Machine-learning estimates, not calculations

| compound | theory | remark | ideal work of separation [J m-2] |
|---|---|---|---|
| Tm$_2$O$_2$S (0001)/6H SiC (0001)B interface | ML-r2SCAN+rVV10 | - | 1.91 |
| P63/mmc PtSn(10-10) on Cmcm AgCuS(010) | ML-r2SCAN+rVV10 | this method failed a lab check: work of separation | 1.17 |
| corundum-structured Ga$_2$O$_3$ (0001) covered by RuAl (110) | ML-r2SCAN+rVV10 | this method failed a lab check: a work of adhesion's change between two substrates | 1.57 |
| PtCoO$_2$ (0001)/NbGe$_2$ (10-11) interface | ML-r2SCAN+rVV10 | - | 4.95 |
| P63/mmc Ho(0001) on I41/a HfGeO4(112) | ML-r2SCAN+rVV10 | this method failed a lab check: work of separation | 3.29 |
| HfSi (210)/Zn (0001) interface | ML-r2SCAN+rVV10 | - | 1.83 |
| C2/m Sc2Si2O7(110) on I41/amd HfSiO4(101) | ML-r2SCAN+rVV10 | - | 1.22 |
| F-43m InP(111)B on P-3m1 MgI2(0001) | ML-r2SCAN+rVV10 | - | 0.2 |